Mg$_{3}$P$_{4}$ [Fdd2, no. 43] was studied in ML-r2SCAN+rVV10 and r2SCAN, where its largest shear d equals 4.7 pC/N.